Estimates, from a fitted model

ML-estimated energy gap [eV]:
Cs$_{2}$SnI$_{5.8}$Br$_{0.2}$, 1.29
Sr3AlAs2.8Sb0.2, 1.29
In$_{0.8343}$Al$_{0.0927}$Te, 0.71
Tb$_{2}$AgSbS$_{5}$, 1.70
Li$_{4.5}$Na$_{0.5}$NbO$_{5}$, 4.54
Mn2Mo2O7, 2.15
AlClO2, 4.51
BaLi$_{2}$SiS$_{4}$, 4.22
Ce$_{6}$Mg$_{3}$BiSbS$_{15}$, 1.71
LaCo(SeO$_{4}$)$_{2}$, 3.50
Li$_{0.27}$Na$_{0.73}$AsSe$_{2}$, 1.70
In3Sb6PbSe12Cl7, 1.75
Ge4.8Sn0.2Te4Se (R3m), 0.66
Ag$_{2}$Te$_{0.7}$S$_{0.3}$ (P2$_{1}$/c), 0.23
Cs$_{2}$Pt(BrO$_{3}$)$_{6}$, 2.73
Ca$_{2}$NiAsO$_{6}$, 2.74
CuGaBr$_{4}$, 3.47
Sn0.1Ge0.9Se (Pnma), 1.09
Cd$_{0.01}$Mg$_{0.99}$Se, 4.64
Rb2PbBr3Cl3, 2.35
LiNb$_{3}$(BiTe$_{3}$)$_{4}$, 0.22
Ba$_{0.05}$Sr$_{0.95}$MoO$_{4}$, 4.47
Lu$_{0.6}$Y$_{0.4}$TlSe$_{2}$, 1.44
Mn$_{3.97}$Ti$_{0.03}$Ta$_{2}$O$_{9}$, 3.41
AgInSiSe4, 2.17
KAlSe$_{4}$, 2.29
Zn$_{3.96}$Mn$_{0.04}$Sb$_{2}$I$_{3}$, 1.94
K$_{2}$BaSnS$_{4}$, 3.30
MnN$_{0.9}$C$_{0.1}$, 1.40
Ce$_{2}$Pr$_{2}$P$_{6}$O$_{21}$, 4.32
Cs$_{2}$CdSe$_{2}$, 3.13
Mg$_{8.007}$Se$_{23.8}$Bi$_{7.949}$Ge$_{2.043}$S$_{0.2}$, 0.89